Surrogate-model predictions (not simulated directly).

When the interface of LaScO3 with Ba0.5Ca0.5Zr0.25Hf0.75O3 on a (001) LaInO3 substrate is calculated with an ML model of a dielectric-dependent hybrid + spin-orbit coupling (remark: this method failed a lab check), the barrier height for holes going from LaScO3 to Ba0.5Ca0.5Zr0.25Hf0.75O3 is 0.52 eV.
When the interface of PbHfxGe1−xO3 (x = 0.5) with SrHfxSn1−xO3 (x = 0.5) on a (001) PbZr0.5Ge0.5O3 substrate is calculated with an ML model of a dielectric-dependent hybrid + spin-orbit coupling (remark: this method failed a lab check), the barrier height for holes going from PbHf0.5Ge0.5O3 to SrHf0.5Sn0.5O3 is 1.36 eV.
When the interface of BaxCa1−xHfO3 (x = 0.5) with CaHfO3 on a (001) PbSnO3 substrate is calculated with an ML model of a dielectric-dependent hybrid + spin-orbit coupling (remark: this method failed a lab check), the barrier height for holes going from Ba0.5Ca0.5HfO3 to CaHfO3 is -0.11 eV.
When AgSbO3/BaSnO3 on BiScO3(001) is calculated with an ML model of a dielectric-dependent hybrid + spin-orbit coupling (remark: this method failed a lab check), the barrier height for holes going from AgSbO3 to BaSnO3 is 1.20 eV.
We ran an ML model of a dielectric-dependent hybrid + spin-orbit coupling on LaGaO3/PbTiO3 on BaHf0.25Ti0.75O3(001) (remark: this method failed a lab check) and found that its barrier height for holes going from LaGaO3 to PbTiO3 is -1.10 eV.
When the interface of YInO3 with PbZrxTi1−xO3 (x = 0.25) on a (001) LSAT substrate is calculated with an ML model of a dielectric-dependent hybrid + spin-orbit coupling (remark: this method failed a lab check), the barrier height for holes going from YInO3 to PbZr0.25Ti0.75O3 is -0.93 eV.
We ran an ML model of a dielectric-dependent hybrid + spin-orbit coupling on the interface of β-(AlxIn1−x)2O3 (x = 0.75) with β-AlxIn1−xGaO3 (x = 0.75) on a (001) β-Al0.5In0.25Ga1.25O3 substrate (remark: this method failed a lab check) and found that its barrier height for holes going from β-Al1.5In0.5O3 to β-Al0.75In0.25GaO3 is -0.25 eV.
We ran an ML model of a dielectric-dependent hybrid + spin-orbit coupling on the interface of SrZrxTi1−xO3 (x = 0.25) with CaZrO3 on a (001) LSAT substrate (remark: this method failed a lab check) and found that its barrier height for holes going from SrZr0.25Ti0.75O3 to CaZrO3 is 0.37 eV.